# Values estimated by a neural network for known or invented materials (not simulated directly)

Formula & Space group & System & Theory & net moment change per monovacancy (ΔM_vac) [Bohr magnetons] \\
\hline
PdAgAsS2 & Cmc21 & neutral sulfur vacancy & ML-r2SCAN meta-GGA & 0.001 \\